In(001)/Ta$_{2}$Se$_{3}$(10$\bar{1}$) interface, coincidence cell 2 by ML-r2SCAN+rVV10 (remark: this method failed a lab check) -> work of separation (WoS) 0.53 J/m2
iron gallium germanide (FeGa$_{2}$Ge) (P2$_{1}$/c, #14), (100) surface by ML-RPBE -> E$_{ad}$ of O using RPBE 0.03 eV